GdIn$_{3}$O$_{6}$ (Pcca), In/Gd site exchange, charge: 0
functional: ML-r²SCAN
formation energy of a close antisite pair: 1.01 eV

MgTi$_{3}$N$_{4}$ (Cmmm), Mg/Ti site exchange, charge: 0
functional: ML-r²SCAN
formation energy of a close antisite pair: -0.14 eV

HfV$_{3}$C$_{4}$ (Pm$\bar{3}$m), Hf/V site exchange, charge: 0
functional: ML-r²SCAN
formation energy of a close antisite pair: -0.22 eV

Ca8Sn4Pt3RhO24 (P1), Ca and Sn on each other's sites, charge: 0
functional: ML-r²SCAN
formation energy of a close antisite pair: 1.42 eV

Ti$_{2}$IrSi$_{2}$ (P4/mbm), Ti/Ir site exchange, charge: 0
functional: ML-r²SCAN
formation energy of a close antisite pair: 1.60 eV

InS (I4/mmm), In/S site exchange, charge: 0
functional: ML-r2SCAN+rVV10
formation energy of a close antisite pair: 3.58 eV

MgCoSi$_{2}$ (Cmcm), Co/Mg site exchange, charge: 0
functional: ML-r²SCAN
formation energy of a close antisite pair: 2.43 eV

AuNb2N (No. 194), gold–niobium anti-site defect pair, charge: 0
functional: ML-r²SCAN
formation energy of a close antisite pair: 3.26 eV